# Values estimated by a neural network for possibly hypothetical materials

ML-r2SCAN run on N8O28Ti3Zr (space group C2/m), neutral vacant O site, oxygen chemical potential at its upper limit finished: E_f = 0.79 eV
ML-r2SCAN+rVV10 run on C2H6ClCuN7 (space group P2_1/c), neutral vacant N site, nitrogen chemical potential at its upper limit finished: E_f = 0.08 eV
ML-r2SCAN run on La2TaVO8 (space group C2/m), neutral O vacancy, O-rich finished: E_f = 4.67 eV
ML-r2SCAN run on cuprous oxide (space group Pn-3m), neutral vacant Cu site, copper chemical potential at its upper limit finished: E_f = 0.52 eV
ML-r2SCAN run on calcium silicon nitride (space group Pna2_1), neutral vacant N site, nitrogen chemical potential at its upper limit finished: E_f = 5.01 eV
ML-r2SCAN run on BaLiPdSm (space group P4mm), neutral vacant Sm site, samarium chemical potential at its upper limit finished: E_f = 1.77 eV
ML-r2SCAN run on AgCa2S4Sb (space group Fmm2), neutral vacant S site, sulfur chemical potential at its upper limit finished: E_f = 2.00 eV
ML-r2SCAN run on EuCu2Al3 (space group P6/mmm), neutral Eu vacancy, Eu-rich finished: E_f = 3.08 eV